Estimated by a model fitted to DFT

Compound	Functional	Work of separation per unit area [J m-2]
cubic Si(111)/cubic Li2S(111) stack	ML-estimated r2SCAN+rVV10	0.5
η′-Cu6Sn5(110)/tetragonal Ni3P(101) stack	ML-estimated r2SCAN+rVV10	2.34